These calculated values have been blurred a little, so none is exact

## monoclinic HfO2, Nb–S defect pair (Nb_Hf–S_O)
approximate DFT-HSE06 results
remark: a level of Nb_Hf–S_O may be missing
E_bind (energy released on pairing) for Fermi energy at mid-gap: -0.04 eV